Rough figures, taken from calculations and perturbed at random

Crystal & Space group & Case & Theory & Remark & Result \\
\hline
zinc-blende Si$_{0.5}$Ge$_{0.5}$ & - & $\mathrm{Sn_{Ge}}$–$\mathrm{Vac_{Si}}$, ordered alloy & approximate DFT-HSE06 & - & donor level (+1/0) above E$_v$ -0.21 eV \\
beta-Si$_3$N$_4$ & - & $\mathrm{Al_{Si}}$–$\mathrm{O_{i}}$ & approximate DFT-HSE06 & - & donor level (+1/0) above E$_v$ 0.57 eV \\
bixbyite In2O3 & Ia-3 & Mg on In's site next to interstitial F & approximate DFT-HSE06 & Mg_In–F_i(0) can rearrange into a lower defect; Mg_In–F_i can rearrange into a lower defect & acceptor level (0/−1) above E$_v$ 0.92 eV \\
alpha-quartz SiO2 & P3221 & P on Si's site next to a vacancy of O & approximate DFT-HSE06 & P_Si–v_O(+3) may not be converged; the host may rearrange around P_Si–v_O(+2) & triple donor level (+3/+2) above E$_v$ 0.84 eV \\